Neural-network predictions for known or invented materials (not simulated directly)

ML-HSE06 + spin-orbit coupling run on Zn0.1875Cd0.8125Se/Zn0.1875Cd0.8125Se0.375Te0.625 on GaAs(001) (remark: this method failed a lab check) finished: barrier height for holes going from Zn0.1875Cd0.8125Se to Zn0.1875Cd0.8125Se0.375Te0.625 = -0.85 eV
ML-HSE06 + spin-orbit coupling run on In0.5Al0.0625Ga0.4375As–Ga0.9375In0.0625Sb heterointerface, strained to InAs (001) (remark: this method failed a lab check) finished: barrier height for holes going from In0.5Al0.0625Ga0.4375As to In0.0625Ga0.9375Sb = -0.50 eV
ML-HSE06 + spin-orbit coupling run on Ga0.9375Al0.0625Sb–InP heterointerface, strained to GaSb (001) (remark: this method failed a lab check) finished: barrier height for holes going from Al0.0625Ga0.9375Sb to InP = 0.78 eV
ML-HSE06 + spin-orbit coupling run on Hg0.5625Cd0.4375S0.25Se0.75–Mg0.5625Zn0.4375Se heterointerface, strained to ZnTe (110) (remark: this method failed a lab check) finished: barrier height for holes going from Hg0.5625Cd0.4375S0.25Se0.75 to Zn0.4375Mg0.5625Se = 0.55 eV
ML-HSE06 + spin-orbit coupling run on In0.9375Ga0.0625As0.5625Sb0.4375–In0.1875Al0.8125As0.125Sb0.875 heterointerface, strained to InP (001) (remark: this method failed a lab check) finished: barrier height for holes going from In0.9375Ga0.0625As0.5625Sb0.4375 to In0.1875Al0.8125As0.125Sb0.875 = 0.16 eV
ML-HSE06 + spin-orbit coupling run on In0.0625Al0.5Ga0.4375As0.1875Sb0.8125–In0.9375Ga0.0625As0.3125P0.6875 heterointerface, strained to GaSb (001) (remark: this method failed a lab check) finished: barrier height for holes going from In0.0625Al0.5Ga0.4375As0.1875Sb0.8125 to In0.9375Ga0.0625As0.3125P0.6875 = 0.43 eV
ML-HSE06 + spin-orbit coupling run on Ga0.5625In0.4375Sb–InP heterointerface, strained to GaAs (001) (remark: this method failed a lab check) finished: barrier height for holes going from In0.4375Ga0.5625Sb to InP = 1.56 eV
ML-HSE06 + spin-orbit coupling run on In0.1875Al0.5Ga0.3125As–Ga0.875Al0.125As heterointerface, strained to GaAs (001) (remark: this method failed a lab check) finished: barrier height for holes going from In0.1875Al0.5Ga0.3125As to Al0.125Ga0.875As = -0.14 eV
ML-HSE06 + spin-orbit coupling run on InP–Cd0.25Mg0.75S0.6875Se0.3125 heterointerface, strained to In0.6875Al0.3125As (001) (remark: this method failed a lab check) finished: barrier height for holes going from InP to Cd0.25Mg0.75S0.6875Se0.3125 = 1.24 eV
ML-HSE06 + spin-orbit coupling run on AlP0.125As0.875–GaP0.0625As0.9375 heterointerface, strained to MgS (110) (remark: this method failed a lab check) finished: barrier height for holes going from AlAs0.875P0.125 to GaAs0.9375P0.0625 = -0.62 eV
ML-HSE06 + spin-orbit coupling run on AlSb0.3125P0.6875–Ga0.6875In0.3125P heterointerface, strained to GaAs (110) (remark: this method failed a lab check) finished: barrier height for holes going from AlP0.6875Sb0.3125 to In0.3125Ga0.6875P = 0.24 eV
ML-HSE06 + spin-orbit coupling run on AlSb0.0625P0.9375–AlP0.1875As0.8125 heterointerface, strained to GaAs (001) (remark: this method failed a lab check) finished: barrier height for holes going from AlP0.9375Sb0.0625 to AlAs0.8125P0.1875 = -0.02 eV